Machine-learning estimates, not calculations

{"compound": "body-centered cubic Na(110) on rhombohedral NiS(02-21)", "method": "ML-r²SCAN+rVV10", "work of separation [J/m²]": 1.77}
{"compound": "Pm-3m SmRh(110) on P4/mmm MnAl(001)", "method": "ML-r²SCAN+rVV10", "work of separation [J/m²]": 3.03}
{"compound": "β-Co(111) on rhombohedral BaTiF6(10-10)", "method": "ML-r²SCAN+rVV10", "remark": "this method failed a lab check: work of separation", "work of separation [J/m²]": 0.32}
{"compound": "Pnma PtGe(101) on Pnma BaCu2Se2(100)", "method": "ML-r²SCAN+rVV10", "remark": "this method failed a lab check: work of separation", "work of separation [J/m²]": 1.61}
{"compound": "hexagonal Pt2B(10-10) on cubic LaB6(111)", "method": "ML-r²SCAN+rVV10", "work of separation [J/m²]": 2.53}
{"compound": "orthorhombic Ir2Si(001) on cubic Nb3Sn(100)", "method": "ML-r²SCAN+rVV10", "work of separation [J/m²]": 4.39}
{"compound": "CuAu(101)/NaCl(110)", "method": "ML-r²SCAN+rVV10", "remark": "this method failed a lab check: a work of adhesion's change between two substrates", "work of separation [J/m²]": 0.48}
{"compound": "Rh(001)/Sr-ended SrVO3(001)", "method": "ML-r²SCAN+rVV10", "remark": "this method has passed no lab check, and failed one on pairs that react", "work of separation [J/m²]": 1.43}
{"compound": "P-3m1 HfS2(0001) on F-43m ZnS(111)B", "method": "ML-r²SCAN+rVV10", "work of separation [J/m²]": 0.32}
{"compound": "hexagonal Ta5N6(0001) on hexagonal WB2(0001)", "method": "ML-r²SCAN+rVV10", "work of separation [J/m²]": 3.51}
{"compound": "body-centered cubic Na(100) on trigonal TiS2(0001)", "method": "ML-r²SCAN+rVV10", "remark": "this method failed a lab check: work of separation", "work of separation [J/m²]": 1.33}
{"compound": "Fm-3m NiSi2(111) on Cmc21 Si2N2O(010)", "method": "ML-r²SCAN+rVV10", "remark": "this method failed a lab check: work of separation", "work of separation [J/m²]": 1.8}
{"compound": "P-3m1 TiS2(0001) on I4/mmm Th2N2Te(101)", "method": "ML-r²SCAN+rVV10", "work of separation [J/m²]": 0.91}
{"compound": "Pm-3m SmRh(111) on I4/mmm Ba3In2O6(001)", "method": "ML-r²SCAN+rVV10", "remark": "this method failed a lab check: work of separation", "work of separation [J/m²]": 1.95}
{"compound": "antifluorite Na2O(110) on tetragonal LaCuOS(001)", "method": "ML-r²SCAN+rVV10", "work of separation [J/m²]": 1.25}
{"compound": "trigonal MgBe2N2(0001) on hexagonal perovskite Ba5Nb4O15(0001)", "method": "ML-r²SCAN+rVV10", "work of separation [J/m²]": 0.87}
{"compound": "fcc Cu(110) on tetragonal YSi2(001)", "method": "ML-r²SCAN+rVV10", "work of separation [J/m²]": 2.91}
{"compound": "cubic CoAl(111) on rhombohedral GeTe(11-20)", "method": "ML-r²SCAN+rVV10", "remark": "this method failed a lab check: work of separation", "work of separation [J/m²]": 3.06}
{"compound": "hexagonal C(0001) on hexagonal Ti2AlC(0001)", "method": "ML-r²SCAN+rVV10", "work of separation [J/m²]": 2.7}
{"compound": "Ia-3 Y2O3(110) on R32 Ga7Te10(01-12)", "method": "ML-r²SCAN+rVV10", "work of separation [J/m²]": 0.83}
{"compound": "P42/nmc HfO2(001) on R-3m NiCl2(0001)", "method": "ML-r²SCAN+rVV10", "work of separation [J/m²]": 0.23}
{"compound": "tetragonal Zr3Te(100) on cubic Fe4N(100)", "method": "ML-r²SCAN+rVV10", "work of separation [J/m²]": 3.32}
{"compound": "hexagonal Zn(0001) on FeSi-type PdGa(110)", "method": "ML-r²SCAN+rVV10", "work of separation [J/m²]": 2.28}
{"compound": "cubic LuNiSb(110) on TiO2(110) [P4_2/mnm]", "method": "ML-r²SCAN+rVV10", "work of separation [J/m²]": 1.74}